Compound & Space group & System & Theory & Remark & Result \\
\hline
Cu2Ni4AsPt & P4/nmm & - & ML-DFT (r2SCAN) & - & formation energy -0.1 eV/atom \\
NiBe3 & I4/mmm & (1 1 0) facet & ML-DFT (r2SCAN) & - & work function 4.9 eV \\
Mg2SnSiN4 & P2/m & P on Si's site & ML-hybrid DFT (HSE06) & further charges may be stable & transition level above valence band (+1/0) 3.3 eV \\
crystalline NbPb in contact with amorphous SiO2 & - & - & ML-DFT (r2SCAN) & a learned potential made the glass & unrelaxed work of separation 0.2 J/m² \\
GaVO4 & Cmcm & H interstitial, at the chemical potential limit most favorable to the defect & ML-r2SCAN with HSE06 band edges & further charges may be stable & formation energy with Fermi level in mid gap 0.2 eV \\
Ba4HfZr3Se12 & P-1 & - & ML-DFT (r2SCAN) & - & shear modulus 25 GPa \\
a-Al0.82Si0.08Hf0.05La0.05O1.565 & - & - & ML-r2SCAN+rVV10 & a learned potential made the glass & density 3.7 g/cm³ \\
AgZn2InS4 & I-42m & Sr atom occupying an Ag lattice site & ML-hybrid DFT (HSE06) & further charges may be stable & transition level above valence band (+1/0) 2.2 eV \\
Ba3Rh2WO9 & P63/mmc & (0001) facet, from the bulk band edges & ML-DFT (r2SCAN) & - & ionization potential 3.9 eV \\
Mg6Pd5In & Immm & - & ML-DFT (r2SCAN) & - & shear modulus 30 GPa \\
KYW2O8 & C2/m & - & ML-DFT (r2SCAN) & - & formation energy -2.8 eV/atom \\
AlBO3 & R-3c & (10-14) facet, from the bulk band edges & ML-DFT (r2SCAN) & - & ionization potential 8.4 eV \\
AgScTeO5 & C2/m & neutral O monovacancy, μ_O at the O-rich limit & ML-r2SCAN+U & - & formation energy 2.1 eV \\
Y2AuSi3 & Fmmm & (0 0 1) facet & ML-DFT (r2SCAN) & - & adsorption energy of F by r2SCAN -2.7 eV \\
ScBi4S7 & P-3m1 & neutral Bi monovacancy, μ_Bi at the Bi-rich limit & ML-r2SCAN+rVV10 & - & formation energy -0.6 eV \\
C12H12N4O4Ni & P-1 & - & ML-r2SCAN+rVV10 & - & hole mass 10 m_e \\